## film of WC-type ZrTe(10-11) on monoclinic Ga2O3(100)
ML-r²SCAN+rVV10 with HSE06 band edges results
remark: this method failed a lab check
electron barrier: -0.06 eV